Task: estimate the ML-r2SCAN meta-GGA result for SnCuMn in F-43m.
Answer: imaginary dielectric function ε2(633 nm) 9.8

Q: What does ML-r2SCAN+U give for Mn2FeIrO6 in P-1?
A: The spacing of the two lowest conduction bands in the spin channel of the CBM is 0.25 eV.

Q: What does ML-r2SCAN meta-GGA give for NbPd6Sn in P4/mmm?
A: The Im ε_inter at ħω = 1.25 eV is 41.1.

Q: What does ML-r2SCAN shifted to the HSE06 gap give for Tl3Y2US6 in C2/m?
A: The optical absorption edge at 10 μm⁻¹ (direct transitions only) is 2.35 eV.

Q: What does ML-r2SCAN meta-GGA give for Zn3CuSr2 in Fmmm?
A: The Im ε_inter at ħω = 1.25 eV is 17.8.

Q: What does ML-r2SCAN meta-GGA give for Sn4Ru4Ba3 in I-43m?
A: The Im ε_inter at ħω = 0.5 eV is 48.

Q: What does ML-r2SCAN meta-GGA give for MnTiSc2Si2 in P-4m2?
A: The E_coh is 4.90 eV/atom.

Task: estimate the ML-r2SCAN+rVV10 result for RhZnSe4 in P2/m.
Answer: C11 101 GPa